These calculated values have been blurred a little, so none is exact

corundum (Al2O3), Ca–N defect pair (CaAl–NO)
functional: approximate DFT-HSE06
(2−/−) charge transition level above the VBM: 4.17 eV